Estimates, from a fitted model

ML-estimated bulk modulus [GPa]
intermetallic Er0.06Y0.94: 41.4
intermetallic MoPdMn: 177
Ir0.67S0.03Se1.97: 96
Al2.01SiO4.43F1.48H0.52: 149
I3Fe2: 18.5
intermetallic BaPd3: 91
Sr0.96Ba0.04TiO3: 170
EuP12Os4: 181